At the ML-HSE06 level, Ag2InScO4 [P-3m1] shows an estimated smallest direct gap of 3.1 eV.
At the ML-HSE06 level, CoHf$_{2}$O$_{5}$ (cobalt hafnium oxide) [Pnma] shows an estimated smallest direct gap of 4.1 eV.
According to ML-HSE06, Sr$_{4}$Sn$_{2}$O (strontium tin oxide) [Pmc2$_{1}$] has an estimated smallest direct gap of 0.5 eV.
According to ML-HSE06, Ba$_{3}$Ga$_{2}$In$_{4}$Se$_{12}$ (barium gallium indium selenide) [C2] has an estimated smallest direct gap of 2.5 eV.
According to ML-HSE06, SrCa3La6Pr2O16 [P31] (remark: 4f levels left out) has an estimated smallest direct gap of 5.2 eV.
According to ML-r²SCAN+rVV10, C$_{5}$H$_{8}$LiNS$_{4}$ [P1] has an estimated smallest direct gap of 2.5 eV.
According to ML-HSE06, FTiSnO$_{6}$ [P4$_{2}$nm] has an estimated smallest direct gap of 2.1 eV.
At the ML-HSE06 level, Li$_{12}$Na$_{3}$CsSi$_{4}$O$_{16}$ [I4/m] shows an estimated smallest direct gap of 6.6 eV.
At the ML-HSE06 level, AcTiVO$_{6}$ (actinium titanium vanadium oxide) [C2] shows an estimated smallest direct gap of 4.1 eV.
According to ML-HSE06, Al2Si2O7 [P-1] has an estimated smallest direct gap of 7.1 eV.
At the ML-r²SCAN+rVV10 level, C$_{24}$H$_{22}$Br$_{6}$N$_{6}$O$_{4}$Zn [C2] shows an estimated smallest direct gap of 3.2 eV.
According to ML-r2SCAN, AcPb$_{2}$Br$_{2}$F$_{5}$ [C2/m] has an estimated smallest direct gap of 4.0 eV.